Surrogate-model predictions

With estimated r2SCAN+rVV10, we obtain for TiSe2(0001)/Bi2Ir2O7(100) a work of separation of 0.5 J/m².
Calculations on Ca(111)/HfSi2(111) (C49 structure) with estimated r2SCAN+rVV10 (remark: this method has passed no lab check, and failed one on pairs that react) yield a work of separation of 2.3 J/m².
Calculations on FeB(001)/Ho(10-10) with estimated r2SCAN+rVV10 yield a work of separation of 3.6 J/m².
With estimated r2SCAN+rVV10, we obtain for CuAl2(110)/Sr(10-10) a work of separation of 1.7 J/m².
With estimated r2SCAN+rVV10, we obtain for P6/mmm LaGa2(10-11) on P-3m1 SrMg2As2(0001) (remark: this method failed a lab check: work of separation) a work of separation of 1.1 J/m².
Calculations on BeS(110)/BaO2(001) with estimated r2SCAN+rVV10 yield a work of separation of 0.4 J/m².
Calculations on PbS(110)/LaOF(100) with estimated r2SCAN+rVV10 yield a work of separation of 0.9 J/m².
Calculations on Ag(111)/W5Si3(101) (W5Si3 structure) with estimated r2SCAN+rVV10 (remark: this method has passed no lab check, and failed one on pairs that react) yield a work of separation of 2.5 J/m².
With estimated r2SCAN+rVV10, we obtain for Au(110)/Sm2O2Te(102) (remark: this method failed a lab check: work of separation) a work of separation of 1.2 J/m².
With estimated r2SCAN+rVV10, we obtain for SrAl4O7(001)/Na2O(110) a work of separation of 1.5 J/m².
With estimated r2SCAN+rVV10, we obtain for I4/mmm TaNi2(001) on Fm-3m CaO(100) (remark: this method failed a lab check: work of separation) a work of separation of 1 J/m².
Calculations on TaO2(101)/NiSi(001) with estimated r2SCAN+rVV10 yield a work of separation of 2.1 J/m².
With estimated r2SCAN+rVV10, we obtain for Pd(111) on TeO2(101) (paratellurite structure) (remark: this method failed a lab check: a work of adhesion's change between two substrates) a work of separation of 1.1 J/m².
With estimated r2SCAN+rVV10, we obtain for CoPt(001)/CuAu(101) a work of separation of 3.3 J/m².
Calculations on Ni3B(010)/tetragonal MoO2(100) with estimated r2SCAN+rVV10 yield a work of separation of 2.1 J/m².
Calculations on PdGe(101)/Ir3Ge7(100) with estimated r2SCAN+rVV10 yield a work of separation of 1.9 J/m².
With estimated r2SCAN+rVV10, we obtain for MnIr(112)/Ir3Si(110) a work of separation of 5 J/m².
With estimated r2SCAN+rVV10, we obtain for Au(001)/PbWO4(001) (scheelite structure) (remark: this method failed a lab check: a work of adhesion's change between two substrates) a work of separation of 0.6 J/m².
Calculations on Pm-3m Sc3InN(100) on Fm-3m SnF3(100) with estimated r2SCAN+rVV10 (remark: this method failed a lab check: work of separation) yield a work of separation of 3.9 J/m².
With estimated r2SCAN+rVV10, we obtain for P63/mmc Nd(0001) on Pnma Sr2Si(001) (remark: this method failed a lab check: work of separation) a work of separation of 1.2 J/m².
Calculations on Al(001)/GaPO4(01−12) (berlinite structure) with estimated r2SCAN+rVV10 (remark: this method failed a lab check: a work of adhesion's change between two substrates) yield a work of separation of 1.2 J/m².
Calculations on P6/mmm YB2(10-11) on R-3m PdCoO2(0001) with estimated r2SCAN+rVV10 yield a work of separation of 4.6 J/m².
With estimated r2SCAN+rVV10, we obtain for Ra(100)/YRh2(110) a work of separation of 1.8 J/m².
With estimated r2SCAN+rVV10, we obtain for InF3(01-12)/MgAl2O4(111) a work of separation of 1.4 J/m².